Surrogate-model predictions

According to ML-predicted HSE06, a hafnium-on-gallium substitution neighboring a calcium-on-gallium substitution in wurtzite GaN (P6₃mc) (remark: shallow levels aren't counted) has a (0/+) CTL above the VBM of 0.15 eV.
According to surrogate HSE06, interstitial H next to interstitial Li in HfO2 (Pca21) (remark: shallow levels aren't counted) has a (0/2+) CTL above the VBM of 3.82 eV.